ML estimates for possibly hypothetical materials (not simulated directly).

amorphous Sc37Si30Ta21Al12 oxynitride with 23% N; an ML model of a learned potential; mass per unit volume: 4.5 g/cm3